Values estimated by a neural network (not calculations):

film of silicon triboride (110) [Imma] on calcium stannate (100) [Pnma]
functional: ML-r2SCAN+rVV10
interfacial dipole energy: 0.28 eV

film of SRO(010) [Pnma] on cadmium sulfide (110) [F$\bar{4}$3m]
functional: ML-r2SCAN+rVV10
interfacial dipole energy: -0.29 eV

film of HZO(001) [P2$_1$] [ferroelectric hafnia (100)] on zinc tungstate (010) [P2/c]
functional: ML-r2SCAN+rVV10
interfacial dipole energy: 0.69 eV

film of Sr$_3$Sn$_2$O$_7$(100) [Cmcm] on ruthenium diantimonide (010) [Pnnm]
functional: ML-r2SCAN+rVV10
interfacial dipole energy: -2.21 eV

film of sodium(110) [Im$\bar{3}$m] on gadolinium niobate (010) [C2/c]
functional: ML-r2SCAN+rVV10
interfacial dipole energy: -0.54 eV

film of YAg(110) [Pm$\bar{3}$m] on potassium magnesium fluoride (100) [Pm$\bar{3}$m]
functional: ML-r2SCAN+rVV10
interfacial dipole energy: 1.62 eV

film of RbHoSe$_2$(10$\bar{1}$4) [R$\bar{3}$m] on Si$_3$Ge(112) [P$\bar{4}$m2] [diamond structure (110)]
functional: ML-r2SCAN+rVV10
interfacial dipole energy: -1.73 eV

film of bismuth telluride (0001) [R$\bar{3}$m] on aluminum phosphide (100) [F$\bar{4}$3m]
functional: ML-r2SCAN+rVV10
interfacial dipole energy: -0.71 eV

film of PtSn(10$\bar{1}$0) [P6$_3$/mmc] on molybdenum ditelluride (0001) [P6$_3$/mmc]
functional: ML-r2SCAN+rVV10
interfacial dipole energy: 0.17 eV

Fm-3m SrSe(100) on P212121 BaGeO3(001)
functional: ML-r2SCAN+rVV10
interfacial dipole energy: 1.04 eV

film of InGaN$_2$(010) [Pmc2$_1$] [wurtzite (10-10)] on BST50(110) [I4mm] [perovskite (100)]
functional: ML-r2SCAN+rVV10
interfacial dipole energy: -0.20 eV

F-43m BeTe(110) on P-42m AgIn5Se8(001)
functional: ML-r2SCAN+rVV10
interfacial dipole energy: -0.32 eV